Machine-learning estimates, not calculations

AlAs(110) (F-43m) covered by Ag(110) (Fm-3m) / ML-predicted r²SCAN+rVV10 (remark: this method failed a lab check: work of separation) / ideal work of separation: 1.16 J/m^2